Surrogate-model predictions

Formula, Functional, Remark, Result
TiSi2(001) (Fddd)/tetragonal Pt3Ge(211) stack, ML-estimated r2SCAN+rVV10, -, work per unit area to separate the interface into two free surfaces 3.86 J/m^2
bcc Na(111)/tetragonal WSi2(110) stack, ML-estimated r2SCAN+rVV10, -, work per unit area to separate the interface into two free surfaces 1.34 J/m^2
rhombohedral PdCoO2(01-15)/rhombohedral SnSb2Te4(0001) stack, ML-estimated r2SCAN+rVV10, this method failed a lab check: work of separation, work per unit area to separate the interface into two free surfaces 1.42 J/m^2
rhombohedral Pt3Te4(0001)/tetragonal Nb4O5(101) stack, ML-estimated r2SCAN+rVV10, -, work per unit area to separate the interface into two free surfaces 1.3 J/m^2
B2 HoMg(110)/cubic LaPd3(111) stack, ML-estimated r2SCAN+rVV10, -, work per unit area to separate the interface into two free surfaces 2.54 J/m^2
P63/mmc WSe2(0001) on P2/c ZnWO4(110), ML-estimated r2SCAN+rVV10, -, work per unit area to separate the interface into two free surfaces 0.34 J/m^2
CsCl-type TmTl(100)/tetragonal SrHCl(001) stack, ML-estimated r2SCAN+rVV10, this method failed a lab check: work of separation, work per unit area to separate the interface into two free surfaces 0.61 J/m^2
trigonal SrZn2P2(10-11)/wurtz-stannite Cu2CdSiS4(010) stack, ML-estimated r2SCAN+rVV10, -, work per unit area to separate the interface into two free surfaces 0.47 J/m^2
cubic HoTl(100)/c-BN(110) stack, ML-estimated r2SCAN+rVV10, this method failed a lab check: work of separation, work per unit area to separate the interface into two free surfaces 2.09 J/m^2
Pm-3m Ti3AlN(100) on F-43m InAs(110), ML-estimated r2SCAN+rVV10, this method failed a lab check: work of separation, work per unit area to separate the interface into two free surfaces 1.61 J/m^2
Pmn21 Cu2ZnSiS4(010) on P63mc ZnS(10-10) [4H polytype], ML-estimated r2SCAN+rVV10, -, work per unit area to separate the interface into two free surfaces 0.53 J/m^2
L12 VIr3(110)/cubic TaC(100) stack, ML-estimated r2SCAN+rVV10, -, work per unit area to separate the interface into two free surfaces 3.6 J/m^2
AlB2-type YSi2(11-20)/tetragonal CuAlSe2(110) stack, ML-estimated r2SCAN+rVV10, this method failed a lab check: work of separation, work per unit area to separate the interface into two free surfaces 0.61 J/m^2
rhombohedral MgPdF6(11-20)/cubic NaF(100) stack, ML-estimated r2SCAN+rVV10, -, work per unit area to separate the interface into two free surfaces 0.31 J/m^2
1T-PdTe2(0001)/A15 Nb3Au(100) stack, ML-estimated r2SCAN+rVV10, -, work per unit area to separate the interface into two free surfaces 2.77 J/m^2
orthorhombic ScGe2(010)/hexagonal Nb3S4(10-10) stack, ML-estimated r2SCAN+rVV10, -, work per unit area to separate the interface into two free surfaces 1.65 J/m^2
RuAl(110) on a Ca-terminated CaSnO3(010) substrate, ML-estimated r2SCAN+rVV10, this method failed a lab check: a work of adhesion's change between two substrates, reversible work per unit area to separate the interface into two free surfaces 1.15 J/m^2
Au(001) on a Mo-terminated MoB2(0001) substrate, ML-estimated r2SCAN+rVV10, "this method has passed no lab check, and failed one on pairs that react", reversible work per unit area to separate the interface into two free surfaces 3.85 J/m^2
orthorhombic SrGa2Te4(010)/trigonal La2O3(0001) stack, ML-estimated r2SCAN+rVV10, -, work per unit area to separate the interface into two free surfaces 0.6 J/m^2
cubic CsPbCl3(110)/tetragonal SnO2(100) stack, ML-estimated r2SCAN+rVV10, -, work per unit area to separate the interface into two free surfaces 0.65 J/m^2
I4/mcm Zr2Ni(101) on P3121 Te(10-10), ML-estimated r2SCAN+rVV10, this method failed a lab check: work of separation, work per unit area to separate the interface into two free surfaces 3.38 J/m^2
tetragonal FePd(001)/tetragonal CuInSe2(101) stack, ML-estimated r2SCAN+rVV10, this method failed a lab check: work of separation, work per unit area to separate the interface into two free surfaces 2.06 J/m^2
cubic CoSi(111)/hexagonal Ti2AlC(0001) stack, ML-estimated r2SCAN+rVV10, -, work per unit area to separate the interface into two free surfaces 5.07 J/m^2
Fm-3m Cu(100) on P63/mmc CuScO2(11-22), ML-estimated r2SCAN+rVV10, this method failed a lab check: work of separation, work per unit area to separate the interface into two free surfaces 1.74 J/m^2